Machine-learning estimates, not calculations

o-hafnia [Pca2₁, No. 29], Ni–O defect pair (Ni(Hf)–Oᵢ) by ML-predicted HSE06 (remark: shallow levels aren't counted) -> transition level above valence band (0/-1) 1.75 eV
ordered Hf₀.₅Zr₀.₅O₂ [Pc, No. 7], Al–Fe defect pair (Al(Zr)–Fe(Zr)), compositionally ordered alloy by ML-HSE06 (remark: shallow levels aren't counted) -> transition level above valence band (-4/-5) 5.51 eV
aluminum nitride, Si–Ni defect pair (Si(Al)–Niᵢ) by ML-predicted HSE06 (remark: shallow levels aren't counted) -> transition level above valence band (+1/0) 4.75 eV
α-aluminum oxide [R3̄c, No. 167], In–Ni defect pair (In(Al)–Niᵢ) by ML-estimated HSE06 (remark: shallow levels aren't counted) -> transition level above valence band (0/-1) 7.23 eV
silicon, Ge–Mn defect pair (Ge(Si)–Mnᵢ) by ML-HSE06 (remark: shallow levels aren't counted) -> transition level above valence band (+1/0) 1 eV
β-gallium(III) oxide, Be–P defect pair (Be(Ga)–P(O)) by ML-predicted HSE06 (remark: shallow levels aren't counted) -> transition level above valence band (-1/-2) 3.39 eV
low quartz (silica), Be–Ca defect pair (Be(Si)–Ca(Si)) by estimated HSE06 (remark: shallow levels aren't counted) -> transition level above valence band (0/-1) 2.67 eV
bixbyite In2O3 [Ia-3], interstitial H next to interstitial Ni by ML-predicted HSE06 (remark: shallow levels aren't counted) -> transition level above valence band (+2/+1) 1.91 eV
4H-SiC [P63mc], Sn on C's site next to interstitial C by ML-HSE06 (remark: shallow levels aren't counted) -> transition level above valence band (+2/+1) 1.37 eV
beta-silicon nitride [P6₃/m, No. 176], Sr–Zn defect pair (Sr(Si)–Zn(Si)) by ML-HSE06 (remark: shallow levels aren't counted) -> transition level above valence band (0/-1) 1.07 eV
A-type lanthana, Cd–Sn defect pair (Cd(La)–Sn(La)) by ML-estimated HSE06 (remark: shallow levels aren't counted) -> transition level above valence band (+2/+1) 0.61 eV
monoclinic ZrO2 [P21/c], K on Zr's site next to interstitial H by estimated HSE06 (remark: shallow levels aren't counted) -> transition level above valence band (-2/-4) 4.56 eV